Estimates, from a fitted model

Figure 3. Structure of Be2Sb2Yb, whose ML-estimated phonon thermal conductivity is 5.7 W/(m K).
As6PtRu -> ML-estimated κ_L: 6.0 W/(m K)